Neural-network predictions for known or invented materials:

Calculations on LaGaPdPt2 (space group Pmn21) with ML-r²SCAN yield an imaginary part of the interband dielectric function at 0.75 eV of 45.7.
With ML-r²SCAN, we obtain for Ti2RhPt (space group Cmcm) an imaginary part of the interband dielectric function at 0.75 eV of 42.7.